Rough figures, taken from calculations and perturbed at random.

At the approximate r²SCAN+rVV10 with HSE06 band edges level, the electron barrier from the lower sheet into the upper for a MoTeSe/HfSe₂ van der Waals heterostructure is 0.46 eV.
According to approximate r²SCAN+rVV10 with HSE06 band edges, the electron barrier from the lower sheet into the upper for a MoSSe/HfSSe van der Waals heterostructure equals 0.46 eV.
The electron barrier from the lower sheet into the upper that approximate r²SCAN+rVV10 with HSE06 band edges assigns to a BiOCl/LaOBr van der Waals heterostructure is about -2.39 eV.
In the approximate r²SCAN+rVV10 with HSE06 band edges description of an In2Se3-tet/MgAl₂Se₄ van der Waals heterostructure, the electron barrier from the lower sheet into the upper is about -0.9 eV.
[approximate r²SCAN+rVV10 with HSE06 band edges] The electron barrier from the lower sheet into the upper for a WSeTe/HfSe₂ van der Waals heterostructure (remark: unreliable, as it has next to no gap) is about 1.3 eV.
When an InSe/SnSe van der Waals heterostructure is treated with approximate r²SCAN+rVV10 with HSE06 band edges, the electron barrier from the lower sheet into the upper is -0.89 eV.
The electron barrier from the lower sheet into the upper obtained with approximate r²SCAN+rVV10 with HSE06 band edges for WSe2 on HfNCl is 0.4 eV.
We consider a ZrSe₃/PtTe₂ van der Waals heterostructure (remark: unreliable, as it has next to no gap), for which the approximate r²SCAN+rVV10 with HSE06 band edges electron barrier from the lower sheet into the upper is -0.2 eV.
